Learned estimates of DFT results for real and hypothetical materials (not calculations):

ML-HSE06 + spin-orbit coupling run on Si1−xSnx (x = 0.03125)–Si1−xGex (x = 0.96875) heterointerface on a (001) Si substrate finished: estimated band gap of Si0.96875Sn0.03125 = 0.97 eV